Machine-learning estimates, not calculations

Q: What does ML-estimated r²SCAN+rVV10 give for P-31m Ta2N(0001) on P-31c Ti6O(0001)?
A: The separation work is 7.23 J/m².

Q: What does ML-estimated r²SCAN+rVV10 give for a hexagonal Ti$_{5}$Si$_{3}$(10-10)/SiO$_{2}$(110) [I-42d] stack (remark: this method failed a lab check: work of separation)?
A: The separation work is 2.73 J/m².

Q: What does ML-estimated r²SCAN+rVV10 give for a tetragonal TaMoN(001)/cubic BaSe(100) stack (remark: this method failed a lab check: work of separation)?
A: The separation work is 0.75 J/m².

Task: estimate the ML-estimated r²SCAN+rVV10 result for an orthorhombic V$_{3}$B$_{4}$(001)/tetragonal Sn(101) stack.
Answer: separation work 3.28 J/m²

Task: estimate the ML-estimated r²SCAN+rVV10 result for P-3m1 Ta2C(0001) on F-43m GaAs(111)A (remark: this method failed a lab check: work of separation).
Answer: separation work 2.81 J/m²

Task: estimate the ML-estimated r²SCAN+rVV10 result for an orthorhombic PtGe(001)/tetragonal Si$_{3}$Ge(110) [diamond structure (100)] stack (remark: this method failed a lab check: work of separation).
Answer: separation work 2.59 J/m²

Task: estimate the ML-estimated r²SCAN+rVV10 result for an α-Ge$_{3}$N$_{4}$(10-10)/cubic Ag$_{3}$PO$_{4}$(110) stack.
Answer: separation work 1.76 J/m²

Task: estimate the ML-estimated r²SCAN+rVV10 result for La(001)/Sc-ended aluminium diboride-structured ScB$_{2}$(0001) (remark: this method has passed no lab check, and failed one on pairs that react).
Answer: ideal work of separation (W$_{sep}$) 1.9 J/m²

Q: What does ML-estimated r²SCAN+rVV10 give for a tetragonal CoPt(101)/CsCl-type TlCl(110) stack (remark: this method failed a lab check: work of separation)?
A: The separation work is 0.82 J/m².

Q: What does ML-estimated r²SCAN+rVV10 give for Zn(0001)/HfO$_{2}$(100) (polar orthorhombic hafnia type) (remark: this method failed a lab check: a work of adhesion's change between two substrates)?
A: The ideal work of separation (W$_{sep}$) is 0.56 J/m².

Q: What does ML-estimated r²SCAN+rVV10 give for Pm-3m ScPd3(100) on P-3m1 CaMg2Sb2(0001) (remark: this method failed a lab check: work of separation)?
A: The separation work is 1.93 J/m².

Task: estimate the ML-estimated r²SCAN+rVV10 result for a delafossite PtCoO$_{2}$(01-12)/tetragonal NbAs(103) stack.
Answer: separation work 1.7 J/m²

Q: What does ML-estimated r²SCAN+rVV10 give for a kagome CoSn(10-10)/tetragonal Ba$_{2}$TiSi$_{2}$O$_{8}$(100) stack (remark: this method failed a lab check: work of separation)?
A: The separation work is 0.97 J/m².

Task: estimate the ML-estimated r²SCAN+rVV10 result for a TiSi$_{2}$(010) [Cmcm]/rhombohedral CdCN$_{2}$(01-12) stack (remark: this method failed a lab check: work of separation).
Answer: separation work 1.69 J/m²

Task: estimate the ML-estimated r²SCAN+rVV10 result for Pmn21 Cu2CdGeS4(110) on Pna21 ZnSiN2(100).
Answer: separation work 0.79 J/m²

Q: What does ML-estimated r²SCAN+rVV10 give for Im-3m Mo(100) on R-3m GeSb2Te4(0001) (remark: this method failed a lab check: work of separation)?
A: The separation work is 2.48 J/m².

Q: What does ML-estimated r²SCAN+rVV10 give for a rhombohedral Bi(0001)/cubic YIr$_{2}$(100) stack?
A: The separation work is 1.62 J/m².

Task: estimate the ML-estimated r²SCAN+rVV10 result for Al(001)/TiO$_{2}$(101) (anatase type) (remark: this method failed a lab check: a work of adhesion's change between two substrates).
Answer: ideal work of separation (W$_{sep}$) 1.01 J/m²

Q: What does ML-estimated r²SCAN+rVV10 give for a pyrite-type PdAs$_{2}$(100)/fcc Ag(100) stack?
A: The separation work is 1.72 J/m².

Task: estimate the ML-estimated r²SCAN+rVV10 result for Fm-3m Pt(110) on I41/a AgTcO4(112) (remark: this method failed a lab check: work of separation).
Answer: separation work 1.32 J/m²

Q: What does ML-estimated r²SCAN+rVV10 give for a MAX-phase V$_{2}$GaC(0001)/rhombohedral Sr$_{2}$NBr(10-14) stack (remark: this method failed a lab check: work of separation)?
A: The separation work is 1.12 J/m².

Q: What does ML-estimated r²SCAN+rVV10 give for Pm-3m HfIr3(100) on Pm-3m NdCd(111)?
A: The separation work is 4.18 J/m².

Task: estimate the ML-estimated r²SCAN+rVV10 result for Pm-3n Nb3Te(110) on Fm-3m Mg2Si(110) (remark: this method failed a lab check: work of separation).
Answer: separation work 2.83 J/m²

Q: What does ML-estimated r²SCAN+rVV10 give for P63/mmc Hf3Al3C5(0001) on P21/c Bi2O3(010) (remark: this method failed a lab check: work of separation)?
A: The separation work is 1.42 J/m².

Q: What does ML-estimated r²SCAN+rVV10 give for an orthorhombic SrSn(111)/hexagonal Co(10-10) stack?
A: The separation work is 2.19 J/m².

Task: estimate the ML-estimated r²SCAN+rVV10 result for a cubic HoTl(100)/tetragonal Nb$_{5}$Te$_{4}$(110) stack.
Answer: separation work 1.84 J/m²

Task: estimate the ML-estimated r²SCAN+rVV10 result for a cubic YZn(110)/cubic TiCoSb(110) stack (remark: this method failed a lab check: work of separation).
Answer: separation work 2.61 J/m²

Q: What does ML-estimated r²SCAN+rVV10 give for Pmmn Cu3Sn(001) on Pm-3m TbHg(100)?
A: The separation work is 2.52 J/m².

Q: What does ML-estimated r²SCAN+rVV10 give for a cubic LaSn$_{3}$(111)/cubic NdB$_{6}$(111) stack?
A: The separation work is 1.18 J/m².

Task: estimate the ML-estimated r²SCAN+rVV10 result for Pm-3m MgAg(111) on R-3m RbHoS2(0001) (remark: this method failed a lab check: work of separation).
Answer: separation work 0.33 J/m²

Q: What does ML-estimated r²SCAN+rVV10 give for an orthorhombic VB(111)/cubic CaSe(100) stack (remark: this method failed a lab check: work of separation)?
A: The separation work is 1.08 J/m².

Q: What does ML-estimated r²SCAN+rVV10 give for an orthorhombic Nb$_{2}$B$_{3}$(010)/cubic Ge(100) stack (remark: this method failed a lab check: work of separation)?
A: The separation work is 2.89 J/m².